According to ML-r2SCAN with spin–orbit coupling, Sn4(CO3)Cl6·H2O in P2_1/m, #11 has a conduction-band spin-splitting constant α of 0.0000 eV Å. According to ML-r2SCAN with spin–orbit coupling, Cs5Br4Cl in Immm, #71 has a conduction-band spin-splitting constant α of 0.0000 eV Å. According to ML-r2SCAN with spin–orbit coupling, Cu2GeTe3 (copper germanium telluride) in Cmc2_1, #36 has a conduction-band spin-splitting constant α of 0.9476 eV Å. According to ML-r2SCAN with spin–orbit coupling, Cs3Ba2Br3Cl4 in Immm, #71 has a conduction-band spin-splitting constant α of 0.0000 eV Å. According to ML-r2SCAN with spin–orbit coupling, C12H12BiBr3N2 in P-1, #2 has a conduction-band spin-splitting constant α of 0.0000 eV Å. At the ML-r2SCAN with spin–orbit coupling level, Sb3AsS4Br3Cl in P1 shows a conduction-band spin-splitting constant α of 0.2222 eV Å. According to ML-r2SCAN with spin–orbit coupling, SrCaYInTe4 in P2/m, #10 has a conduction-band spin-splitting constant α of 0.0000 eV Å. According to ML-r2SCAN with spin–orbit coupling, Na4TlAg3F16 in C2/c, #15 has a conduction-band spin-splitting constant α of 0.0000 eV Å. At the ML-r2SCAN with spin–orbit coupling level, MnCaF6 in R-3m, #166 shows a conduction-band spin-splitting constant α of 0.0000 eV Å. According to ML-r2SCAN with spin–orbit coupling, YIn2AlSe6 in C2/c has a conduction-band spin-splitting constant α of 0.0000 eV Å. At the ML-r2SCAN with spin–orbit coupling level, HfNb2O7 in Pnna, #52 shows a conduction-band spin-splitting constant α of 0.0000 eV Å. According to ML-r2SCAN with spin–orbit coupling, K6NaTl2F9 in P-1, #2 has a conduction-band spin-splitting constant α of 0.0000 eV Å.